Calculated results with some random noise added

[approximate HSE06] wurtzite GaN, In on Ga's site next to Mn on Ga's site: ε(+1/0) − E_V = 0.9 eV
[approximate HSE06] SiC (F-43m), tin hopping via vacancies, 3C, on Si's site, paired with a vacancy of Si, charge +1, unpaired electrons: 1: energy barrier for diffusion (excluding formation) (in all three dimensions) = 8.45 eV
[approximate HSE06] monoclinic HfO2, Ti_Hf substitution beside Si replacing a Hf atom (remark: the host may rearrange around Si_Hf–Ti_Hf(+2)): defect-pair binding energy for Si_Hf(+1) + Ti_Hf(+1) → Si_Hf–Ti_Hf(+2) = 0.42 eV
[approximate HSE06] monoclinic ZrO2 (P21/c), Si on Zr's site next to Ti on Zr's site (remark: some electrons of Si_Zr–Ti_Zr(-2) may be the host's own): energy released by the reaction Si_Zr(-1) + Ti_Zr(-1) → Si_Zr–Ti_Zr(-2) = -0.22 eV
[approximate HSE06] alpha-quartz SiO2 (P3221), one Mg atom in place of a host Si atom as a nearest neighbour of one Mg atom in place of a host Si atom (remark: Mg_Si–Mg_Si can rearrange into a lower defect): 0/-1 level relative to the VBM = 2.74 eV
[approximate r2SCAN] AlN, interstitial La atom with charge +3, wurtzite (remark: In r2SCAN a form with the displaced host atom further from the guest, or the host further rearranged, lies up to 1.0 eV below the lowest compact form): rate-limiting migration barrier (within the (0 0 1) plane) = 1.39 eV
[approximate HSE06] zinc-blende GaAs, 1NN complex of S occupying one As site with the Ga monovacancy (remark: v_Ga can rearrange into a lower defect): complex binding energy for total charge -2 = 1.71 eV
[approximate HSE06] β-Si3N4, silicon substituting for nitrogen paired with a missing nitrogen atom: reaction energy gain for Si_N(-1) + v_N(-1) → Si_N–v_N(-2) = 1.42 eV